Cs2Sr3Br8 in C2/m was studied in ML-r2SCAN+rVV10 and r2SCAN, where its electron-polaron mass m_pol equals 0.85 m0.

VP2Se6 in P1 was studied in ML-r2SCAN+rVV10 and r2SCAN, where its electron-polaron mass m_pol equals 1.17 m0.

Within ML-r²SCAN, YFe(CN)6 in P63/mmc, #194 is found to have an electron-polaron mass m_pol of 2.82 m0.

LiAgO2 in P-1, #2 was studied in ML-r²SCAN, where its electron-polaron mass m_pol equals 1.35 m0.

Within ML-r²SCAN, KTmO2 in R3, #146 is found to have an electron-polaron mass m_pol of 0.80 m0.

Within ML-r²SCAN, Mn3PaO6 in P1, #1 is found to have an electron-polaron mass m_pol of 5.2 m0.

RbNaPbO3 in Cmcm was studied in ML-r2SCAN+rVV10 and r2SCAN, where its electron-polaron mass m_pol equals 0.59 m0.

Tl2PI2 in C2/m, #12 was studied in ML-r2SCAN+rVV10 and r2SCAN, where its electron-polaron mass m_pol equals 0.50 m0.

BaCa2WN4 in Pmn21, #31 was studied in ML-r²SCAN, where its electron-polaron mass m_pol equals 1.71 m0.

Within ML-r²SCAN, BaLa2SnO6 in R-3, #148 is found to have an electron-polaron mass m_pol of 0.99 m0.

Within ML-r²SCAN, ordered Ca0.5Sr1.5Sn in Pmc21, #26 is found to have an electron-polaron mass m_pol of 0.250 m0.

GdSbS16Cl3F3 in P21/c, #14 was studied in ML-r2SCAN+rVV10 and r2SCAN, where its electron-polaron mass m_pol equals 4.4 m0.

K2MgGeO4 in Pc was studied in ML-r²SCAN, where its electron-polaron mass m_pol equals 0.81 m0.

Within ML-r²SCAN, BaMgB2O5 in P21/c, #14 is found to have an electron-polaron mass m_pol of 0.94 m0.

Within ML-r²SCAN, CsNa2Sm(PO4)2 in P-3m1, #164 is found to have an electron-polaron mass m_pol of 1.19 m0.

Within ML-r2SCAN+rVV10 and r2SCAN, Ba2ScAlS5 in Cmc21, #36 is found to have an electron-polaron mass m_pol of 0.91 m0.

Ba9HfTi11Te24O9 in P1 was studied in ML-r²SCAN, where its electron-polaron mass m_pol equals 1.89 m0.

CaAl2SiO3N2 in P212121, #19 was studied in ML-r²SCAN, where its electron-polaron mass m_pol equals 0.62 m0.

Within ML-r²SCAN, CaLa2S4 in Pnma is found to have an electron-polaron mass m_pol of 1.05 m0.

Rb6PdGe2S8 in P-1, #2 was studied in ML-r2SCAN+rVV10 and r2SCAN, where its electron-polaron mass m_pol equals 5.4 m0.

Within ML-r2SCAN+rVV10 and r2SCAN, BaIn2Sn2As2P4 in P-1 is found to have an electron-polaron mass m_pol of 0.305 m0.

Ra(OH)Cl in Pnma was studied in ML-r²SCAN, where its electron-polaron mass m_pol equals 0.78 m0.

SrHfGe3O9 in P-6c2, #188 was studied in ML-r²SCAN, where its electron-polaron mass m_pol equals 0.75 m0.

Within ML-r²SCAN, Y4Cu4O4Se3S in P4mm, #99 is found to have an electron-polaron mass m_pol of 0.394 m0.